Tl4MoAuF13 (Pm); ML-r²SCAN+U; hole mass 4 m_e
SbMnIn2S6 (P2_1/m); ML-r²SCAN+rVV10; hole mass 2.3 m_e
CsGd(TeO4)2 (P-3); ML-r2SCAN meta-GGA; hole mass 8 m_e
C20H14CdO10 (P-1); ML-r²SCAN+rVV10; hole mass 10 m_e
Ca2BeSi2O7 (P-421m); ML-r2SCAN meta-GGA; hole mass 5 m_e
Mn2Zn2Mo4F23 (P-1); ML-r²SCAN+U; hole mass 16 m_e
C16H16O3 (P-1); ML-r²SCAN+rVV10; hole mass 10 m_e
CsAgPbSe2 (C2/m); ML-r²SCAN+rVV10; hole mass 1.4 m_e
CsKRb2Ce2Se6 (C2/m); ML-r²SCAN+rVV10; hole mass 4 m_e
barium gallate (P2_1/c); ML-r2SCAN meta-GGA; hole mass 13 m_e
C6H12N2O5 (C2/c); ML-r²SCAN+rVV10; hole mass 10 m_e
C12H12Cl3N2As (P-1); ML-r²SCAN+rVV10; hole mass 8 m_e
MgScTaO5 (P-1); ML-r²SCAN+U; hole mass 3 m_e
Ba16Ti7Mn7FeSnO40 (P-1); ML-r2SCAN meta-GGA; hole mass 18 m_e
Fr3Ca4Ge2Br8Cl7 (Pc); ML-r²SCAN+rVV10; hole mass 4 m_e
KLuSi2O6 (C2/c); ML-r2SCAN meta-GGA; hole mass 5 m_e
Na2RaAm2O7 (I4/mmm); ML-r2SCAN meta-GGA; hole mass 5 m_e
K3LiFeH6 (R-3c); ML-r²SCAN+rVV10; hole mass 36 m_e
La2PrGdAu2O8 (P-3m1); ML-r²SCAN+rVV10, averaged at 300 K; mean hole mass 2.2 mₑ
Tl2Cr2US6 (C2/m); ML-r2SCAN meta-GGA; hole mass 5 m_e
RaGe4O9 (P321); ML-r2SCAN meta-GGA; hole mass 6 m_e
CsRb6Ti3Cu7S16 (P212121); ML-r²SCAN+rVV10; hole mass 7 m_e
Th2SnPd3Se6 (Pc); ML-r2SCAN meta-GGA; hole mass 1.0 m_e
C4HClN2S2 (Cc); ML-r²SCAN+rVV10; hole mass 4 m_e